Estimated by a model fitted to DFT

monoclinic HfO2, nearest-neighbor pair of an extra, interstitial Be atom and Zr on the Hf site by ML-HSE06 -> charge-conserving binding energy for Zr_Hf(0) + Be_i(0) → Zr_Hf–Be_i(0) 0.11 eV
β-SiC, Bi on Si's site next to a vacancy of Si by ML-predicted HSE06 -> energy gain upon Bi_Si(+1) + v_Si(0) → Bi_Si–v_Si(+1) 0.43 eV
α-Al2O3 (space group R-3c), C-on-O substitution adjacent to a single Li interstitial by ML-predicted HSE06 -> binding energy of the complex formed via C_O(+6) + Li_i(+1) → C_O–Li_i(+7) -1.95 eV
α-quartz SiO2 (space group P3221), Cd at a site normally held by Si next to a single F interstitial by estimated HSE06 -> stabilization energy of the pair in Cd_Si(-1) + F_i(0) → Cd_Si–F_i(-1) 1.62 eV